Machine-learning estimates for materials that may not exist (not calculations).

Calculations on Cs2KYH6 (P-31m) with ML-r2SCAN yield a hole mass of 1.48 m0. Calculations on NbTi3B8 (P6/mmm) with ML-r2SCAN, quasi-harmonic to first order yield a r²SCAN orientation-averaged coefficient of linear thermal expansion at 300 K of 5.5 ppm/K.